Estimates for ideal, clean interfaces

- CuZn(110) on Ta-ended TaN(0001) (ε-TaN structure): ML-r2SCAN+rVV10 (remark: this method has passed no lab check, and failed one on pairs that react) work of separation 4.92 J/m²
- tetragonal TiAl3 (001)/tetragonal Zr5Te4 (100) interface: ML-r2SCAN+rVV10 work of separation 1.26 J/m²
- tetragonal InGaP2 (112) [zincblende (110)]/orthorhombic SrTa2O6 (001) interface: ML-r2SCAN+rVV10 work of separation 0.55 J/m²
- tetragonal NbP (103)/hexagonal MoC (10-10) interface: ML-r2SCAN+rVV10 work of separation 3.04 J/m²